# Surrogate-model predictions for possibly hypothetical materials (not first-principles results)

compound, space group, theory, bulk-to-shear modulus ratio
SmMn4Cu8, I4/mmm, ML-r²SCAN, 2.31
KLa3TeSe2, "P4/nmm, #129", ML-r²SCAN+rVV10, 2.00
RuHfTe, "Pca21, #29", ML-r²SCAN, 2.23
Hf3Ta2BeFe6W6, "P2/m, #10", ML-r²SCAN, 2.12